# Learned estimates of DFT results for materials that may not exist (not simulated directly)

According to ML-r2SCAN+rVV10, ruthenium (0001) in contact with andalusite-type Al$_{2}$SiO$_{5}$ (001) (remark: this method failed a lab check) has a work of separation of 1.1 J m⁻².
At the ML-r2SCAN+rVV10 level, chromium (110) in contact with β-NaFeO2-type lithium gallate (010) (remark: this method failed a lab check) shows a work of separation of 2.2 J m⁻².
At the ML-r2SCAN+rVV10 level, copper (111) in contact with scheelite-type calcium tungstate (001) (remark: this method failed a lab check) shows a work of separation of 0.5 J m⁻².
At the ML-r2SCAN+rVV10 level, palladium (111) in contact with hafnium oxide (101) (tetragonal zirconia type) (remark: this method failed a lab check) shows a work of separation of 1.3 J m⁻².